# Predictions of a model fitted to DFT for materials that may not exist (not simulated directly)

Within ML-hybrid DFT (HSE06), C10H7BrN2O2 in P-1 is found to have a predicted energy gap of 3.17 eV.
Within ML-DFT (r2SCAN), the (01-12) ZnInScO4 surface in R3m, #160 (from the bulk band edges) is found to have an E_vac − E_VBM of 6.05 eV.
Within ML-DFT (r2SCAN), Ir2VTe6 in C2/m, #12 is found to have a formation energy from the elements of -0.35 eV atom⁻¹.
Within ML-DFT (r2SCAN), HoNi9In2 in R3m is found to have a bare plasma frequency ωpl of 3.00 eV.
Within ML-r²SCAN+rVV10, melt-quenched amorphous aluminum silicon tin zirconium oxynitride (Al0.61Si0.21Sn0.1Zr0.08O1.476N0.146) (remark: a learned potential made the glass) is found to have a formation energy of -2.83 eV atom⁻¹.
the Si–a-Ca0.7Al0.3O1.15 interface was studied in ML-r²SCAN with hybrid band edges (remark: a learned potential made the glass; this method failed a lab check), where its electron tunneling barrier equals 1.53 eV.
CdS0.875Se0.125/InP on InP(001) was studied in ML-HSE06+SOC (remark: this method failed a lab check), where its valence band offset ΔEv (positive if lower in InP) equals -0.78 eV.
Within ML-r²SCAN, quasi-harmonic to first order, Sr5Ir2Tl in I4/mcm is found to have a r2SCAN-calculated average linear thermal expansivity at room temperature of 16.9 ppm/°C.
a film of largely disordered Ni3Mo on a-HfO2 was studied in ML-DFT (r2SCAN) (remark: a learned potential made the glass; this method failed a lab check), where its effective work function (EWF) equals 4.30 eV.
Within ML-r²SCAN+rVV10 with HSE06 band edges, a tetragonal YSi2(001) contact on orthorhombic Ca2SnO4(010) (remark: this method failed a lab check) is found to have a Schottky barrier to the conduction band of 0.78 eV.
Ge3As2O9 in P63/m was studied in ML-r²SCAN and r²SCAN+rVV10, where its ε(0) equals 6.7.
Within ML-DFT (r2SCAN), a film of crystalline AgTiN2 on a-HfO2 (remark: a learned potential made the glass; this method failed a lab check) is found to have an effective work function (EWF) of 4.25 eV.